Wherever a method is named below, the value is a machine-learned estimate of what it would give, not a calculation or measurement. Some random noise has been added.

If you need the dopant segregation energy (best interface site relative to the semiconductor interior, negative if the interface is preferred) for substitutional Be at the junction of Pt and Si(111) (remark: an idealized interface), surrogate r2SCAN gives -1.9 eV.
The surrogate r2SCAN data give the solute segregation energy (energy with the dopant at its preferred interface site less that with it in the semiconductor) for C at an interstitial site at an interface site in the Hf/Ge(001) stack (remark: an idealized interface) as -4.2 eV.
The value we adopt for the surrogate r2SCAN interface segregation energy (referenced to the dopant inside the semiconductor, negative if the best interface site attracts it) of the Pd interstitial at the MoSi2/Ge(110) interface (remark: an idealized interface) is -1.2 eV.
For the segregation energy per dopant atom for As on a host lattice site at an interface site in the Mo3Ge/SiGe(110) stack (remark: an idealized interface), the surrogate r2SCAN value is -0.8 eV.
Question: For the Zn_i defect placed at the NiSi-on-SiGe(110) interface (remark: an idealized interface), what is the segregation energy (minimum dopant energy over interface sites minus its energy within the semiconductor) in surrogate r2SCAN? Answer: -1.8 eV.
Property: bulk-to-interface segregation energy; system: interstitial Ni in the interfacial region of WSi2/SiGe(110) (remark: an idealized interface); surrogate r2SCAN value: -1.5 eV.
Note on one P atom in place of a host Si atom placed at the ScIr-on-Si(111) interface (remark: an idealized interface): interface segregation energy with surrogate r2SCAN is -0.7 eV.
With exchange and correlation described by surrogate r2SCAN, the dopant segregation energy for Sn on a host lattice site located at the Si(001)/RuZn3 boundary (remark: an idealized interface) is about -0.3 eV.
If surrogate r2SCAN is used for the amorphous La0.6Al0.4O1.5/Ge(001) interface with As at a site normally held by Ge (remark: an idealized interface; a learned potential made the glass), the resulting bulk-to-interface transfer energy (dopant energy at the best interface site minus that in the semiconductor) is -0.4 eV.
Within surrogate r2SCAN, the segregation energy (best interface site versus semiconductor bulk, negative values favour pile-up) for Sn occupying one Si site in the interfacial region of CoSi2/SiGe(001) (remark: an idealized interface) comes to -0.3 eV.
The surrogate r2SCAN result for the dopant segregation energy of the CaGe/Si(110) heterointerface hosting one C atom in place of a host Si atom (remark: an idealized interface) is -0.5 eV.
The surrogate r2SCAN functional places the segregation energy (negative when the best interface site is more stable than a site inside the semiconductor) for a single vanadium interstitial at the interface that Si(110) forms with ZrC (rock salt) (remark: an idealized interface) at -2.0 eV.
